At the ML-r²SCAN+rVV10 level, monoclinic CdHgMg2S4 in Pc, No. 7 shows a G of 17.3 GPa. At the ML-r²SCAN level, orthorhombic Ga4Fe3Mn2 in Pmm2, No. 25 shows a G of 59 GPa. According to ML-r²SCAN, trigonal SnV4Mg4Ge3 in P3m1, No. 156 has a G of 45.1 GPa. At the ML-r²SCAN+U level, triclinic NiFe3P3O12 in P1, No. 1 shows a G of 44.0 GPa. At the ML-r²SCAN+rVV10 level, orthorhombic TlKTeS2 in Cmc2_1, No. 36 shows a G of 9.9 GPa. At the ML-r²SCAN level, rhombohedral GaSi12 in R-3, No. 148 shows a G of 51 GPa. According to ML-r²SCAN, tetragonal Au2Rh7Fe5MnCa in I4mm, No. 107 has a G of 63 GPa. At the ML-r²SCAN level, monoclinic AuPdAl8 in C2/m, No. 12 shows a G of 46.2 GPa.